Estimated by a model fitted to DFT

I41/amd YSi2(103) on Im-3m Fe(110) was studied in ML-r2SCAN+rVV10, where its work of separation equals 3.47 J/m².

a Ca$_{4}$As$_{2}$O(001) (I4/mmm)/BaTiO$_{3}$(100) (P4mm) junction was studied in ML-r2SCAN+rVV10, where its work of separation equals 1.37 J/m².